Predictions of a model fitted to DFT for known or invented materials (not simulated directly).

We ran ML-r2SCAN+rVV10 on a tetragonal Si3Ge (112) [diamond structure (110)]/tetragonal Cu2CdSiTe4 (001) stack (remark: this method failed a lab check) and found that its work of separation per unit area is 0.89 J/m2.